Output of a DFT surrogate for possibly hypothetical materials (not simulated directly):

Crystal; Symmetry; Theory; Result
MgOPb4S4; I4/m, tetragonal; ML-DFT-r2SCAN; electronic dielectric constant 10
Cs5Fe4Bi2O11; I-42d; ML-DFT-HSE06; electronic dielectric constant 3.8
BaBeS6Te5; P3m1, trigonal; ML-DFT-r2SCAN; optical dielectric constant calculated with r2SCAN 9
C6K2N9Na; P63/m, hexagonal; ML-DFT-HSE06; electronic dielectric constant 2.4